Predictions of a model fitted to DFT for known or invented materials.

ML-r²SCAN with HSE06 band edges gives a Ba vacancy in BaSiP2 in I-42d, no. 122 (remark: further charges may be stable) a charge-state transition level (0/-) referenced to the VBM of 0.12 eV.
ML-r²SCAN+rVV10 gives ScCrPdTe in F-43m a formation energy per atom of -0.51 eV per atom.
ML-r²SCAN+rVV10 gives Pd2TiO6 in C2/m an average electron effective mass of 1.09 mₑ.
ML-r²SCAN+rVV10 with HSE06 band edges predicts that the NbN(100)/1L InSe contact (remark: this method failed a lab check) has an n-SBH of 0.27 eV.
ML-r²SCAN+U predicts that Ni8FeCa3O12 in P-1, no. 2 has an average electron effective mass of 3.1 mₑ.
ML-HSE06 hybrid DFT gives a N dopant on a Se site in RhAsSe in P2_13, no. 198 (remark: further charges may be stable) a charge-state transition level (0/-) referenced to the VBM of 0.52 eV.
ML-r2SCAN meta-GGA gives amorphous SiO2/HfO2 with a mixed-oxide dipole layer (50% Lu, 50% Zr, 10.9×10¹⁴ cations/cm²) (remark: a learned potential made the glass; this method failed a lab check; the HfO2 is largely crystalline) a threshold-voltage change (ΔVTH) of -0.143 V.
ML-r²SCAN with HSE06 band edges predicts that Cu vacancy in Li4Cu2SbP in Pmn21 (in the growth that favours it most) (remark: further charges may be stable) has a midgap formation energy of 0.17 eV.